Calculated results with some random noise added

Q: What does approximate HSE06 give for the nearest-neighbour configuration of an extra H atom between lattice sites and substitutional N on the O site in monoclinic HfO2 (P21/c) (remark: the host may rearrange around N_O–H_i(+6); N_O–H_i(+6) may not be converged; the host may rearrange around N_O–H_i(+5); N_O–H_i(+5) may not be converged)?
A: The ε(+6/+5) referenced to the valence band edge is 0.41 eV.

Q: What does approximate HSE06 give for substitutional B on the Al sublattice next to C on the N site in wurtzite AlN?
A: The (+2/0) level measured from the valence band maximum is 1.36 eV.

Task: estimate the approximate r2SCAN result for W migration by the interstitial mechanism in GeO2 (P3121) (α-quartz, charge +2) (remark: r2SCAN's barrier changed by +0.51 eV from the smaller supercell to the larger, so it may not be converged in the cell's size; In r2SCAN a form with the displaced host atom further from the guest, or the host further rearranged, lies up to 0.1 eV below the lowest compact form).
Answer: migration barrier (along [0 0 1]) 2.04 eV

Q: What does approximate HSE06 give for the nearest-neighbour configuration of the C interstitial and Sn occupying one Si site in diamond cubic Si?
A: The ε(0/-1) referenced to the valence band edge is 0.85 eV.